These notes report only estimates from a machine-learned model of what the named methods would give, not calculations or measurements. Some random noise has been added.

For the Fe(110)/MgSiN2(100) boundary decorated with 9.4 atoms of H per square nanometre (remark: this method failed its lab check), we find the ML-estimated r²SCAN+rVV10 impurity-modified work of separation to be about 1.6 J m-2.
Density functional theory with ML-estimated r²SCAN puts the work of separation (relaxed separated slabs minus the joined interface, per unit area, with the impurity on its preferred side) for the Cr(110)/Ta-ended tungsten carbide-type TaN(0001) junction incorporating O at a dose of 1.0e15 cm^-2 (remark: not checked against measurements) at 1.8 J m-2.
According to ML-estimated r²SCAN, the relaxed film-substrate work of separation for the TiN(001)/PtSi(111) boundary decorated with H at 12.8 atoms per nm² (remark: not checked against measurements) equals 0.1 J m-2.
Our ML-estimated r²SCAN estimate of the relaxed work of separation (impurity left on the energetically preferred surface) for the Rh(111)/baddeleyite-type HfO2(001) junction incorporating a sheet density of 1.3e15 Cl atoms per cm² (remark: not checked against measurements) is 0.52 J m-2.
For a system consisting of Au(001) on Sc2O3(110) with Cl at an areal density of 11.0 nm^-2 trapped beneath the film (remark: not checked against measurements), the ML-estimated r²SCAN relaxed separation energy per unit area is about 0.5 J m-2.
The interfacial work of separation for Al(001) on Ti-ended TiB2(0001) with B at 5.3 atoms per nm² trapped beneath the film (remark: not checked against measurements), according to ML-estimated r²SCAN, is 3.7 J m-2.
For reference, the ML-estimated r²SCAN work of separation after relaxation for the RuAl(110)-on-ScB2(10-11) interface carrying 11.9 O atoms per square nanometre (remark: not checked against measurements) is 0.5 J m-2.
For an interface holding Ti at a dose of 1.2e15 cm^-2 between TiAl(101) and La2SiO5(-101) (remark: not checked against measurements), we find the ML-estimated r²SCAN work of separation (relaxed, with the impurity staying on whichever surface gives the lower energy) to be 1.58 J m-2.
The ML-estimated r²SCAN+rVV10 work of adhesion (energy per area to part the interface into relaxed surfaces, leaving the impurity where the energy is lower) for Bi(0001) on OsB2(110) with a sheet density of 3.0e14 Si atoms per cm² where the two meet (remark: this method has passed no lab check, and failed one on pairs that react) is 0.89 J m-2.
Going by ML-estimated r²SCAN+rVV10, the relaxed film-substrate work of separation for an interface holding 4.0e14 atoms/cm² of C between Ni(001) and MgTiO3(10-14) (remark: this method failed a lab check: a work of adhesion's change between two substrates) should be 1.1 J m-2.
